Estimated by a model fitted to DFT

* Ta₂C(011̄1) (P3̄m1)/AgGaTe₂(110) (I4̄2d) stack: surrogate r2SCAN+rVV10 (remark: this method failed a lab check: work of separation) work of separation 1.65 J/m²